Output of a DFT surrogate for real and hypothetical materials (not simulated directly).

| Formula | Theory | Remark | Electron barrier from the first layer into the second [eV] |
|---|---|---|---|
| CdS/In0.25Al0.5Ga0.25Sb on InP(001) | ML-HSE06+SOC | this method failed a lab check | 0.9 |
| AlAsP (87.5% P)/In0.5Al0.25Ga0.25P heterostructure, strained to GaAs (110) | ML-HSE06+SOC | this method failed a lab check | 0.4 |
| InAlN (18.75% In)/In0.0625Al0.375Ga0.5625N heterostructure, strained to AlN (0001) | ML-HSE06+SOC | this method failed a lab check | 0.0 |
| Zn0.4375Mg0.5625S0.3125Se0.6875/In0.5625Al0.4375As0.0625P0.9375 heterostructure, strained to GaAs (110) | ML-HSE06+SOC | this method failed a lab check | -0.1 |
| GeSn (6.25% Sn)/SiGe (3.125% Ge) heterostructure, strained to Si0.75Ge0.25 (110) | ML-HSE06+SOC | this method failed a lab check | -0.1 |
| AlAs0.5Sb0.5/Al0.5Ga0.5As0.625P0.375 on In0.375Al0.625As(001) | ML-HSE06+SOC | this method failed a lab check | -0.2 |
| In0.25Ga0.75As0.3125Sb0.6875/GaSb on GaSb(001) | ML-HSE06+SOC | this method failed a lab check | 0.4 |
| In0.75Ga0.25As0.75Sb0.25/InP heterostructure, strained to Al0.625Ga0.375Sb (001) | ML-HSE06+SOC | this method failed a lab check | 0.4 |
| In0.4375Al0.1875Ga0.375As/GaSb heterostructure, strained to InP (001) | ML-HSE06+SOC | this method failed a lab check | 0.7 |
| SiGe (15.625% Ge)/Sn heterostructure, strained to Si0.75Ge0.25 (001) | ML-HSE06+SOC | this method failed a lab check | 0.2 |
| Si0.65625Ge0.21875Sn0.125/InAlAs (25% In) heterostructure, strained to GaAs0.25P0.75 (001) | ML-HSE06+SOC | this method failed a lab check | 0.1 |
| In0.1875Al0.125Ga0.6875As0.9375P0.0625/CdMgS (56.25% Cd) heterostructure, strained to GaP (001) | ML-HSE06+SOC | this method failed a lab check | -0.3 |
| InGaAs (56.25% In)/In0.75Al0.25As0.6875Sb0.3125 heterostructure, strained to InP (001) | ML-HSE06+SOC | this method failed a lab check | 0.3 |
| AlAs/AlGaAs (6.25% Al) heterostructure, strained to In0.6875Ga0.3125P (001) | ML-HSE06+SOC | this method failed a lab check | -0.2 |
| Al0.875Ga0.125As0.625P0.375/InAs0.8125P0.1875 on GaAs(001) | ML-HSE06+SOC | this method failed a lab check | -0.5 |
| InAlP (87.5% In)/AlAs heterostructure, strained to Ge (110) | ML-HSE06+SOC | this method failed a lab check | 0.1 |